Estimates, from a fitted model

Columns: ML-estimated band gap [electron-volts]; ML-estimated modulus of rigidity [gigapascals]
TlSnInS: 0.44 14.2
TbRbO2: 5.03 51
BiOCl0.8I0.2: 2.37 25.6
AgP3Se4.94S0.06: 1.78 12.2
Cs2CeCuS4: 1.88 14.1
MnGdF3: 4.36 39.6
Rb1.9Cs0.1BeF4: 9.78 12.2
Cu2Zn0.45Cd0.55SnS4: 1.39 26.5
orthorhombic ZnCs2Si3Te8 (space group P212121, #19): 1.72 8.5
Y3AgSnSe7: 1.69 25.9
Cu3Bi2S2I8: 1.28 9.0
Sn4Se3O: 0.90 18.3
YRbSiS4: 3.65 15.4
monoclinic Nb2K3AsS11 (space group Cc, #9): 2.05 11.3
SnCdRb2Te4: 1.34 9.3
NbCaS3: 0.86 34.8
SiCs6SeO8: 4.04 11.5
Sb0.95As0.05O2: 3.37 51
Rb3AsTa2Se11: 1.53 9.6
rhombohedral LuNaSe2 (space group R-3m, #166): 3.21 27.9
TeBa2O5: 3.69 43.2
NaNdV2S6: 0.69 26.2
Cr0.94V0.06PbO4: 2.21 19.0
Li0.5Na0.5ClO4: 8.02 13.4